Note: every value here is a machine-learned estimate of the named method's result; none was calculated or measured. Some random noise has been added.

Within estimated hybrid DFT (HSE06), the E_bind for neutral defects (energy cost of separating the pair) for the Ta-Br pair (Taᵢ–Br_Ge) in diamond-cubic Ge comes to 2.4 eV.
For the interfacial work of separation of the interface between Ta(110) and Sc₂O₃(110) (bixbyite structure) containing 1.3e15 Zr atoms per square centimetre (remark: not checked against measurements), estimated DFT (r2SCAN) yields about 1.40 J m-2.
When an interface between Ga (α-gallium) and Si(110) containing the Mg_Si substitutional defect (remark: an idealized interface) is treated with estimated DFT (r2SCAN), the segregation energy (energy change on moving the dopant from inside the semiconductor to its most stable interface site) is -1.81 eV.
Using estimated hybrid DFT (HSE06), we find that the trap binding energy (last interstitial only, all species neutral, positive if trapped) for the complex formed when an interstitial Cl atom joins the dopant-decorated vacancy BeV in diamond-cubic Ge (Fd-3m) is 3.44 eV.
Evaluating the segregation energy (dopant energy at the best interface site minus that inside the semiconductor) for an interface between Er and Si(111) containing the Mn_i defect (remark: an idealized interface) with estimated DFT (r2SCAN) gives about -1.41 eV.
Estimated r2SCAN+rVV10 | Ag(001) bonded to SrMoO₃(110) (cubic perovskite structure) with 2.3 atoms/nm² of O in between (remark: this method has passed no lab check, and failed one on pairs that react) | impurity-modified work of separation | about 0.9 J m-2
The estimated DFT (r2SCAN) data give the segregation energy (energy change on moving the dopant from inside the semiconductor to its most stable interface site) for one Na atom in an interstitial position at the Si(111) face beneath a layer of Yb (remark: an idealized interface) as -1.5 eV.
The estimated hybrid DFT (HSE06) number for the binding energy (positive if they attract) (between neutral defects) of a substitutional O impurity at the Si site adjacent to O in an interstitial position in zincblende SiGe (modeled as an ordered alloy) is 1.84 eV.
The value we adopt for the estimated DFT (r2SCAN) relaxed work of separation (cost per unit area of detaching the film, with the impurity on the more favourable face) of Hf-terminated HfB₂(0001) (aluminium diboride structure) coated with Ca(001), with N at a coverage of 0.83 ML at the boundary (remark: not checked against measurements) is 2.5 J m-2.
With estimated hybrid DFT (HSE06), the complex binding energy (> 0 is attractive) for neutral pair from neutral constituents for the Cu-Hf pair (Cu_i–Hf_i) in cubic MgO (Fm-3m, no. 225) is about 2.9 eV.
The value we adopt for the estimated hybrid DFT (HSE06) E_bind (energy released on pairing) for neutral defects of Cu on Ge's site next to interstitial Mo in diamond-cubic Ge (Fd-3m) is about 1.7 eV.
Turning to tantalum incorporated on the boron sublattice next to vanadium incorporated on the boron sublattice in cubic boron arsenide, the estimated hybrid DFT (HSE06) complex binding energy (neutral defects, energy cost of separating the pair) amounts to 1.5 eV.
The estimated DFT (r2SCAN) number for the interface segregation energy (lowest-energy interface site minus semiconductor bulk site) of As substituting for Si located at the Si(111)/Mo boundary (remark: an idealized interface) is -0.94 eV.
Within the estimated hybrid DFT (HSE06) approximation, the pairing energy for neutral defects (positive = bound) for P on S's site next to interstitial C in 2H-MoS2 (P63/mmc) takes the value 0.63 eV.
Checked the estimated DFT (r2SCAN) segregation energy (final minus initial energy as the dopant leaves the semiconductor interior for the best interface site) for an interface between SiO₁.₂₂N₀.₅₂ and Si(100) containing substitutional Bi on the Si site (remark: an idealized interface; a learned potential made the glass) and got about -0.2 eV.
The estimated DFT (r2SCAN) result for the segregation energy (minimum dopant energy over interface sites minus its energy within the semiconductor) of the Sn_Si substitutional defect at the boundary between Si(110) and a film of TiAl₂ (remark: an idealized interface) is about -0.37 eV.
Estimated hybrid DFT (HSE06) predicts the binding energy Eb (energy released on pairing) for neutral pair from neutral constituents for the iron-lithium pair (Fe(Si)–Li(i)) in alpha-quartz SiO2 (No. 154) to be 5.95 eV.
System: the Y₀.₉Hf₀.₁O₁.₅₅/SiGe₃(001) interface with the Zn-on-Si substitution (remark: an idealized interface; a learned potential made the glass); functional: estimated DFT (r2SCAN); interfacial segregation energy (energy at the preferred interface site, taking the semiconductor interior as zero): about -0.8 eV.
